The numbers that follow are not calculations or measurements: all are machine-learned estimates of what the specified method would give. Some random noise has been added.

With ML-predicted HSE06, the pairing energy for neutral defects (energy cost of separating the pair) for a Na substitutional on Al neighboring Hf in an interstitial position in wurtzite AlN (P63mc, hexagonal) is 8.4 eV.
Within the ML-predicted HSE06 approximation, the binding energy (positive if they attract) (between neutral defects) for the (Sc_Ga + Au_In) complex in CuAu-type InGaAs₂ (an ordered alloy) takes the value 0.17 eV.
For the Cl–Cr complex (Cl_i–Cr_B) in boron nitride (F-43m, #216), the binding energy (positive if they attract) (between neutral defects) expected from ML-predicted HSE06 is about 1.8 eV.
In ML-predicted HSE06, the pairing energy for neutral defects (energy cost of separating the pair) associated with substitutional Sc on the Ga site adjacent to substitutional F on the As site in CuAu-I ordered InGaAs2 (ordered alloy phase) is 1.44 eV.
Estimated pairing energy for neutral pair from neutral constituents (positive = bound) for a vacancy of Be next to P on Be's site in wurtzite BeO (P63mc) (ML-predicted HSE06): about 8.6 eV.
With the ML-predicted HSE06 functional, the binding energy of the complex (isolated defects minus complex) for neutral pair from neutral constituents for the Li interstitial paired with the Ni interstitial in zinc-blende ZnSe (#216) works out to 1.1 eV.
For reference, the ML-predicted HSE06 binding energy (positive if they attract) (between neutral defects) for Sb_O–Crᵢ in quartz (SiO₂) (P3₂21) is about 4.2 eV.
ML-predicted HSE06 puts the binding energy (positive if they attract) (between neutral defects) for the In_Hf-Si_Hf associate in monoclinic hafnium oxide at 0.6 eV.
The entry for an interstitial Ni atom adjacent to an interstitial Cu atom in monoclinic hafnium(IV) oxide records the ML-predicted HSE06 binding energy E_b (> 0 is attractive) for neutral defects as about 0.3 eV.
Within ML-predicted HSE06, the association energy (energy cost of separating the pair) for neutral defects for the (Znᵢ–Crᵢ) defect complex in α-quartz germanium dioxide comes to 1.11 eV.
In the ML-predicted HSE06 description of N on As's site next to interstitial Mo in cubic BAs (F-43m), the binding energy (positive if they attract) (between neutral defects) is 2.2 eV.
